Surrogate-model predictions

An extra O atom between lattice sites paired with P substituting for Hf at nearest-neighbour distance in monoclinic HfO2 was studied in ML-predicted HSE06 (remark: shallow levels aren't counted), where its ε(+3/+2) referenced to the valence band edge equals 0.71 eV.